Estimated by a model fitted to DFT

| compound | functional | remark | work of separation [J/m²] |
|---|---|---|---|
| film of ZrMo2(111) on HfIr3(100) | ML-estimated r2SCAN+rVV10 | - | 6.26 |
| film of Pb(111) on IrO2(100) | ML-estimated r2SCAN+rVV10 | - | 2.12 |
| film of YbPd(111) on Nb3Pt(111) | ML-estimated r2SCAN+rVV10 | - | 3.33 |
| Be(0001)/ZnF2(100) | ML-estimated r2SCAN+rVV10 | this method has passed no lab check, and failed one on pairs that react | 1.34 |
| P213 FeSi(110) on P-4m2 CdZnTe2(112) [zincblende (110)] | ML-estimated r2SCAN+rVV10 | - | 1.37 |
| film of ScNi2(100) on NaH(100) | ML-estimated r2SCAN+rVV10 | this method failed a lab check: work of separation | 1.52 |
| Pm-3n Mo3Si(100) on Fm-3m PmPo(100) | ML-estimated r2SCAN+rVV10 | - | 2.09 |
| film of Ir2P(111) on Pd(100) | ML-estimated r2SCAN+rVV10 | - | 3.62 |